To the reader: each result here is what a machine-learned model estimates the named functional would give, not a calculation or measurement. Some random noise has been added.

The predicted minimum segregation energy (interface minus semiconductor interior, at the most favourable site) for one magnesium atom in place of a host Ge atom at the junction of Y and Ge (001) (remark: an idealized interface), using ML-predicted r2SCAN meta-GGA, is -1.7 eV.
As for interstitial gold at the interface between IrGa (relaxed from COD 1523837) and Si (110) (remark: an idealized interface), the interface segregation energy with ML-predicted r2SCAN meta-GGA comes out at -2.2 eV.
Based on ML-predicted r2SCAN+rVV10, the interfacial work of separation for the TiAl (101)-on-X1 oxyorthosilicate-type La2SiO5 (-101) interface carrying boron at 11.7 atoms per nm² (remark: this method failed a lab check: a work of adhesion's change between two substrates) is estimated at 1.12 J m⁻².
System: the Ag (001)/ζ-Fe2N-type W2C (111) boundary decorated with a sheet density of 8.2e14 sulfur atoms per cm² (remark: this method has passed no lab check, and failed one on pairs that react); functional: ML-predicted r2SCAN+rVV10; work of adhesion (energy per area to part the interface into relaxed surfaces, leaving the impurity where the energy is lower): about 1.1 J m⁻².
For reference, the ML-predicted HSE06 hybrid DFT binding energy of the complex (neutral pair from neutral constituents, energy released on pairing) for the S–Cl complex (Sᵢ–Cl_O) in rhombohedral LaAlO₃ (R3̄c) is 3.0 eV.
Within the ML-predicted HSE06 hybrid DFT approximation, the binding energy (positive if they attract) (between neutral defects) for Y on Zn's site next to Y on Zn's site in ZnTe (F-43m) takes the value 0.5 eV.
The ML-predicted r2SCAN+rVV10 number for the work of separation (relaxed, with the impurity staying on whichever surface gives the lower energy) of Nb (110) deposited over 1.1e15 atoms/cm² of silicon on rock salt-type TiN (110) (remark: this method has passed no lab check, and failed one on pairs that react) is about 3.1 J m⁻².
For a layer of TiAl (101) on a substrate of delafossite-type PtCoO2 (01-12) with hydrogen at a coverage of 0.80 ML sandwiched between them (remark: not checked against measurements), ML-predicted r2SCAN meta-GGA gives the relaxed film-substrate work of separation as 1.5 J m⁻².
The ML-predicted HSE06 hybrid DFT value of the binding energy (positive if they attract) (between neutral defects) for substitutional Ta complexed with an interstitial O atom in Ge is about 2.15 eV.
Property: relaxed separation energy per unit area; system: the Fe (110)/MnP-type NiGe (011) interface with a sheet density of 9.4e14 aluminum atoms per cm² (remark: not checked against measurements); ML-predicted r2SCAN meta-GGA value: about 2.6 J m⁻².
In the ML-predicted r2SCAN meta-GGA description of Sr (111) bonded to Al-terminated 211 MAX-type V2AlC (0001) with 7.8 atoms/nm² of oxygen in between (remark: not checked against measurements), the work of separation after relaxation is 0.4 J m⁻².
The short answer is that the ML-predicted HSE06 hybrid DFT complex binding energy for neutral defects (positive means attraction) for a Bi-for-O substitution paired with a Zr-for-Al substitution in alpha-Al2O3 (R-3c) is about 3.5 eV.
Turning to a phosphorus dopant on a copper site paired with a fluorine dopant on an oxygen site (PCu–FO) in cuprite (red copper oxide), the ML-predicted HSE06 hybrid DFT E_b (energy cost of separating the pair) for neutral pair from neutral constituents amounts to 2.17 eV.
We consider an interface between Ru2Si (Co2Si type) and Ge (110) containing a substitutional carbon atom (remark: an idealized interface), for which the ML-predicted r2SCAN meta-GGA dopant segregation energy (best interface site relative to the semiconductor interior, negative if the interface is preferred) is -0.8 eV.
Question: For a Cr–Se defect pair (Cr_i–Se_O) in θ-aluminum oxide (C2/m, monoclinic), what is the E_bind (neutral pair from neutral constituents, positive means attraction) in ML-predicted HSE06 hybrid DFT? Answer: 0.1 eV.
